CaYSc3Pd5 in Imm2 was studied in ML-r2SCAN, where its intraband plasma frequency equals 4.81 eV.
ZnPoTe2O8 in P4/m was studied in ML-r²SCAN, quasi-harmonic to first order, where its mean linear thermal expansion coefficient at 300 K from r2SCAN equals 10.2 ppm/°C.
Within ML-r2SCAN, SrTi4(PO4)6 in R-3 (remark: without LO-TO splitting) is found to have a highest phonon wavenumber at q = 0 (without LO–TO splitting) of 1230 cm⁻¹.
Within ML-r2SCAN, the Ni–Sb antisite pair in ullmannite-type NiSbSe (charge: 0) is found to have an energy required to interchange two atoms on nearby lattice sites of 3.48 eV.
non-crystalline Si23.2Al12Zr4.8O32.4N27.6 was studied in ML-r2SCAN (remark: a learned potential made the glass), where its static k value equals 9.3.
Within ML-r2SCAN, Li2RuIn20 in I4mm is found to have a predicted band-gap energy of 0.00 eV.
Within ML-r²SCAN+rVV10, BeO(11−20) (wurtzite structure) covered by Pd(001) (remark: this method failed a lab check) is found to have a reversible work per unit area to separate the interface into two free surfaces of 0.91 J/m^2.
CdThW3O12 in P63/m was studied in ML-r2SCAN (remark: without LO-TO splitting), where its highest phonon wavenumber at q = 0 (without LO–TO splitting) equals 996 cm⁻¹.